Estimates for ideal, clean interfaces

Task: estimate the ML-estimated r2SCAN+rVV10 result for orthorhombic SiS2 (010) covered by cubic LiCl (100).
Answer: ideal work of separation (W_sep) 0.16 J/m²